Machine-learning estimates, not calculations

Crystal; Theory; Remark; Result
Pm-3m KHgF3(100) on P42/mnm TiO2(100); ML-predicted r2SCAN+rVV10; -; interface separation energy 1.4 J/m2
NbAs(001)/Lu₂Ti₂O₇(110); ML-predicted r2SCAN+rVV10; this method failed a lab check: work of separation; interface separation energy 2.2 J/m2
Cr₃Si(100)/NaBr(100); ML-predicted r2SCAN+rVV10; this method failed a lab check: work of separation; interface separation energy 0.7 J/m2
LaNi₂(110)/Ni₃P(100); ML-predicted r2SCAN+rVV10; -; interface separation energy 3 J/m2
Im-3m Ta(100) on Aea2 Si2CN4(100); ML-predicted r2SCAN+rVV10; this method failed a lab check: work of separation; interface separation energy 2.7 J/m2
MgAu(111)/HfB₂(0001); ML-predicted r2SCAN+rVV10; -; interface separation energy 3.5 J/m2
Fd-3m MgCu2(110) on R3m InSe(0001); ML-predicted r2SCAN+rVV10; this method failed a lab check: work of separation; interface separation energy 0.8 J/m2
Pm-3m TbMg(110) on I4/mcm Cr5B3(001); ML-predicted r2SCAN+rVV10; -; interface separation energy 3.5 J/m2
SrSn₂As₂(0001)/Hf₃Te₂(001); ML-predicted r2SCAN+rVV10; -; interface separation energy 0.4 J/m2
RuAl(110) coating on rock salt-structured BaO(001); ML-predicted r2SCAN+rVV10; this method failed a lab check: a work of adhesion's change between two substrates; work of interfacial separation per unit area 0.9 J/m2
NbAs(001)/KAlF₄(001); ML-predicted r2SCAN+rVV10; this method failed a lab check: work of separation; interface separation energy 0.1 J/m2
GaS(0001)/MgRh₂O₄(111); ML-predicted r2SCAN+rVV10; -; interface separation energy 0.9 J/m2
Ni₃N(0001)/ThIr₅(0001); ML-predicted r2SCAN+rVV10; -; interface separation energy 5 J/m2
Sc(0001) coating on Mo-terminated A15-structured Mo₃Si(001); ML-predicted r2SCAN+rVV10; this method has passed no lab check, and failed one on pairs that react; work of interfacial separation per unit area 3.6 J/m2
Ta₂C(0001)/Nb₃Te(110); ML-predicted r2SCAN+rVV10; -; interface separation energy 4.7 J/m2
VB(010)/WSe₂(0001); ML-predicted r2SCAN+rVV10; this method failed a lab check: work of separation; interface separation energy 1.9 J/m2
C2/m TaSb2(10-1) on Fd-3m YRh2(111); ML-predicted r2SCAN+rVV10; -; interface separation energy 2.4 J/m2
P6/mmm SrAg5(0001) on C2/m Pt3Si(11-1); ML-predicted r2SCAN+rVV10; -; interface separation energy 2.9 J/m2
SiC(100) [F4̄3m]/YCuS₂(100); ML-predicted r2SCAN+rVV10; -; interface separation energy 2.2 J/m2
SrS(100)/BaZrO₃(100); ML-predicted r2SCAN+rVV10; -; interface separation energy 1.7 J/m2
Ag(111)/Ba₂SnO₄(001); ML-predicted r2SCAN+rVV10; this method failed a lab check: work of separation; interface separation energy 0.6 J/m2
HfW₂(100)/ZnAl₂Se₄(100); ML-predicted r2SCAN+rVV10; this method failed a lab check: work of separation; interface separation energy 2.7 J/m2
Sr₃SiO(100)/BaTe₂(112); ML-predicted r2SCAN+rVV10; -; interface separation energy 1.2 J/m2
Pt(110)/ScNiBi(110); ML-predicted r2SCAN+rVV10; this method failed a lab check: work of separation; interface separation energy 3.5 J/m2